Surrogate-model predictions

According to surrogate r²SCAN+rVV10, Cmcm YGe3(010) on P63/mmc Tc(10-10) has a work of separation of 4.11 J/m².

According to surrogate r²SCAN+rVV10, palladium silicide (0001) [P$\bar{6}$2m] with a ruthenium(0001) [P6$_{3}$/mmc] overlayer has a work of separation of 3.93 J/m².

According to surrogate r²SCAN+rVV10, beryllium sulfide (110) [F$\bar{4}$3m] with a cadmium diphosphide (010) [Pna2$_{1}$] overlayer has a work of separation of 0.39 J/m².

According to surrogate r²SCAN+rVV10, nickel monoaluminide (110) [Pm$\bar{3}$m] with a nickel monoboride (111) [Cmcm] overlayer has a work of separation of 3.36 J/m².